formula, symmetry, functional, remark, result
Rb6ZnHgPd16, P3m1, ML-r²SCAN, -, predicted band gap 0.0 eV
Sr2Al2TiO7, P-421m, ML-HSE06, -, predicted band gap 5.9 eV
Nb2TaTi, "Fm-3m, No. 225", ML-r²SCAN, -, plasma frequency 7.0 eV
"β-Al0.75In0.5Ga0.75O3/β-Al1.25In0.25Ga0.5O3 heterojunction, pseudomorphic on β-Al1.25In0.25Ga0.5O3(001)", -, an ML model of a dielectric-dependent hybrid + spin-orbit coupling, this method failed a lab check, valence band step from β-Al1.25In0.25Ga0.5O3 to β-Al0.75In0.5Ga0.75O3 0.4 eV